CaPt2Sn (P6_3/mmc) by ML-DFT-r2SCAN -> interband ε2 (1 eV) 19.6
TiNiAuGa (Pmn2_1) by ML-DFT-r2SCAN -> interband ε2 (1 eV) 31.0
Sr2Li3AgCa4 (P-4m2) by ML-DFT-r2SCAN -> interband ε2 (1 eV) 17.4
Ti10Ga6P (P-31m) by ML-DFT-r2SCAN -> interband ε2 (1 eV) 30.9
VCuSi (Pnma) by ML-DFT-r2SCAN -> interband ε2 (1 eV) 37.9
Sr4Ca2In3As3Pd18 (C2/m) by ML-DFT-r2SCAN -> interband ε2 (1 eV) 31.2
Ni5PtAl6 (Cmmm) by ML-DFT-r2SCAN -> interband ε2 (1 eV) 4.69
SrCaAl2Ge2 (Pnma) by ML-DFT-r2SCAN -> interband ε2 (1 eV) 17.3
Ba2SnGeAu6 (I4mm) by ML-DFT-r2SCAN -> interband ε2 (1 eV) 28.2
Lu8AsTe3S3 (R-3m) by ML-r²SCAN+rVV10 -> interband ε2 (1 eV) 23.1
Al15Si9MoC4 (Imm2) by ML-DFT-r2SCAN -> interband ε2 (1 eV) 6.3
CaPdSi (P2_13) by ML-DFT-r2SCAN -> interband ε2 (1 eV) 30.8
Ca2MgPd3 (R-3m) by ML-DFT-r2SCAN -> interband ε2 (1 eV) 28.2
Sc2PO (R-3m) by ML-DFT-r2SCAN -> interband ε2 (1 eV) 8.0
Sr2TaPt3B4 (P-4m2) by ML-r²SCAN+rVV10 -> interband ε2 (1 eV) 20.9
PdPt2Au (Pmma) by ML-DFT-r2SCAN -> interband ε2 (1 eV) 48.1
Ru4Ga3Al (Pmmm) by ML-DFT-r2SCAN -> interband ε2 (1 eV) 5.02
PrNdNi2Pt6 (I4mm) by ML-DFT-r2SCAN -> interband ε2 (1 eV) 45.6
MnGe2S4 (R-3m) by ML-r²SCAN+rVV10 -> interband ε2 (1 eV) 8.9
Ta4NiPd (P4/mmm) by ML-DFT-r2SCAN -> interband ε2 (1 eV) 42.5
Sr2AuZn2Mn3 (Im-3m) by ML-DFT-r2SCAN -> interband ε2 (1 eV) 29.8
Sr2PdGa7 (P-4m2) by ML-DFT-r2SCAN -> interband ε2 (1 eV) 23.3
Sc21Pd7Rh5 (P3m1) by ML-DFT-r2SCAN -> interband ε2 (1 eV) 33.1
Zr2GaGe2 (Immm) by ML-DFT-r2SCAN -> interband ε2 (1 eV) 29.9
TaIr3Ga2 (P4/mmm) by ML-DFT-r2SCAN -> interband ε2 (1 eV) 12.0
Ca6Ir3RuPt8 (P2_1) by ML-DFT-r2SCAN -> interband ε2 (1 eV) 45.3
CaMg8Cu4 (I4/mmm) by ML-DFT-r2SCAN -> interband ε2 (1 eV) 36.9
RhPt2As8 (C2/m) by ML-DFT-r2SCAN -> interband ε2 (1 eV) 15.5
CaCo2 (P6_3/mmc) by ML-DFT-r2SCAN -> interband ε2 (1 eV) 36.2
MnHf2S4 (Fd-3m) by ML-DFT-r2SCAN -> interband ε2 (1 eV) 4.44
HfNiRhPt (Pmmm) by ML-DFT-r2SCAN -> interband ε2 (1 eV) 20.7
Sc4Pt5Al (Pm) by ML-DFT-r2SCAN -> interband ε2 (1 eV) 35.9